Estimates, from a fitted model

Columns: ML-estimated Debye temperature [K]; ML-estimated formation enthalpy [eV/atom]; ML-estimated Young modulus [GPa]; ML-estimated volume per atom [Å³]
HgScSi | 311 -0.54 131 19.0
YCo4.4Fe0.6 | 348 -0.17 137 13.9
CoNi3N | 342 -0.02 189 10.3
HfZrTiMnNb | 271 -0.14 128 18.5
Mn₂PbRh | 205 -0.15 90 16.5
Al₁.₀₁Co₀.₄₉Rh₀.₀₀₅Ni₀.₄₉₅ | 535 -0.61 218 12.0
ZrAs1.38P0.2O0.39 | 364 -1.41 160 17.8
Os4Yb5Si10 (P4/mbm) | 278 -0.66 155 17.1
LiCu₃Ru₄O₁₂ | 516 -1.13 202 9.9
orthorhombic Ru₆Ti₅Sn (No. 65) | 452 -0.74 289 14.6
FeSn4 | 252 -0.02 101 22
cubic DyCd₂Pb (No. 225) | 178 -0.40 69 24
Sr₂FeBi₂ | 166 -0.61 52 32
SrCo4Al2 | 350 -0.25 119 15.5
MnAsSe3 | 195 -0.42 43.9 24
NbBRe | 478 -0.55 448 12.4
PrPdSi₅ | 396 -0.49 128 18.0
orthorhombic Ba₅Sn₃S₁₂ (No. 26) | 215 -1.56 42.9 28
LaSi₁.₆In₀.₄Ru₃ | 353 -0.61 198 17.1
Zr5MgSb3 | 295 -0.83 154 22
BaCo₂Se₃ | 214 -0.94 50 24
In₄₁Pd₈ | 185 -0.26 58 23
NbSeN | 325 -0.93 127 17.2
NaP2Rh2 | 300 -0.75 114 16.4